Estimated by a model fitted to DFT

We ran ML-HSE06 on the 1NN complex of interstitial N with substitutional O on the Si site in 4H-SiC (remark: shallow levels aren't counted) and found that its CBM-referenced depth of ε(+2/+1) is 2.99 eV.

When Br occupying one O site next to Al on the In sublattice in bixbyite In2O3 is calculated with ML-estimated HSE06, the Fermi-level-dependent binding energy at the host's own trapped hole's level is 0.43 eV.

We ran ML-HSE06 on the As_O-Ti_Hf complex in polar orthorhombic HfO2 (remark: shallow levels aren't counted) and found that its +3/+1 charge-state transition energy above the VBM is 2.32 eV.

We ran ML-estimated HSE06 on Mg on Zn's site next to P on O's site in wurtzite ZnO in P63mc and found that its binding energy (positive if they attract) (Fermi level at the valence band's top) is 0.06 eV.

When a complex of substitutional Mn on the Hf sublattice and Si in place of one Hf atom in Hf0.5Zr0.5O2 in hafnia's polar orthorhombic form, with Hf and Zr in alternate (001) planes is calculated with ML-HSE06 (remark: shallow levels aren't counted), the transition level above valence band (-4/-5) is 5.56 eV.

When a vacancy of Si next to interstitial Ni in silicon is calculated with estimated HSE06, the charge-conserving binding energy for v_Si(0) + Ni_i(0) → v_Si–Ni_i(0) is 1.33 eV.

When F on the O site beside As substituting for Si in hafnon (HfSiO4) is calculated with ML-predicted HSE06, the binding energy of the neutral pair is 4.22 eV.

When Se on N's site next to interstitial Na in β-Si3N4 in P63/m is calculated with surrogate HSE06, the equilibrium binding energy at mid-gap is -0.53 eV.

When titanium substituting for gallium beside titanium at a gallium site in wurtzite GaN is calculated with ML-estimated HSE06, the defect-pair binding energy for Ti_Ga(0) + Ti_Ga(0) → Ti_Ga–Ti_Ga(0) is 0.34 eV.

We ran estimated HSE06 on the 1NN complex of substitutional Sc on the Ti site with interstitial H in rutile TiO2 and found that its binding energy in the neutral charge state is 2.92 eV.

We ran surrogate HSE06 on the F_O-Li_Al complex in corundum (Al2O3) and found that its charge-conserving binding energy for F_O(+1) + Li_Al(+1) → F_O–Li_Al(+2) is 0.37 eV.

We ran ML-HSE06 on the 1NN complex of interstitial H with the Na_i defect in zinc-blende GaAs in F-43m (remark: shallow levels aren't counted) and found that its ε(+2/0) referenced to the valence band edge is 0.43 eV.

When P at a site normally held by Si and a single In atom replacing Ge side by side in SiGe, ordered as zinc blende (the real alloy is random) is calculated with estimated HSE06, the complex binding energy with E_F at mid-gap is 0.72 eV.

When Zn substituting for Sn immediately neighbouring substitutional S on the O site in rutile SnO2 in P42/mnm is calculated with ML-HSE06 (remark: shallow levels aren't counted), the transition level above valence band (+5/+4) is 0.51 eV.